formula & method & grain boundary segregation free energy [eV] \\
\hline
O in Pd at 800 K & ML-DFT (r2SCAN) & -0.51 \\
K in hcp Co at 450 K & ML-DFT (r2SCAN) & -1.76 \\
Cd impurity in Al at T = 900 K & ML-DFT (r2SCAN) & -0.37 \\
Rh in Al at 800 K & ML-DFT (r2SCAN) & -0.51 \\
Hg impurity in Pd at T = 700 K & ML-DFT (r2SCAN) & -0.22 \\
niobium in hexagonal close-packed cobalt at 450 K & ML-DFT (r2SCAN) & -0.49 \\
F impurity in Ti at T = 700 K & ML-DFT (r2SCAN) & -0.16 \\
Sb impurity in Rh at T = 450 K & ML-DFT (r2SCAN) & -0.70 \\
Be impurity in Pd at T = 750 K & ML-DFT (r2SCAN) & -0.52 \\
Bi in Cu at 500 K & ML-DFT (r2SCAN) & -1.04 \\
Te in Ti at 450 K & ML-DFT (r2SCAN) & -0.47 \\
Tc impurity in Au at T = 750 K & ML-DFT (r2SCAN) & -0.10 \\
S impurity in Ta at T = 400 K & ML-DFT (r2SCAN) & -2.29 \\
Tc impurity in Ni at T = 550 K & ML-DFT (r2SCAN) & -0.22 \\
Ba in Ag at 850 K & ML-DFT (r2SCAN) & -1.30 \\
Cr impurity in Ti at T = 400 K & ML-DFT (r2SCAN) & -0.18 \\
Pb in Ti at 400 K & ML-DFT (r2SCAN) & -0.36 \\
F impurity in Cu at T = 400 K & ML-DFT (r2SCAN) & -1.01 \\
La impurity in Al at T = 500 K & ML-DFT (r2SCAN) & -1.82 \\
Ru impurity in Pd at T = 700 K & ML-DFT (r2SCAN) & -0.16 \\
Bi in Ni at 900 K & ML-DFT (r2SCAN) & -1.13 \\
N impurity in Co at T = 550 K & ML-DFT (r2SCAN) & -0.64 \\
F impurity in Ir at T = 600 K & ML-DFT (r2SCAN) & -1.54 \\
Sb in Ta at 600 K & ML-DFT (r2SCAN) & -0.72 \\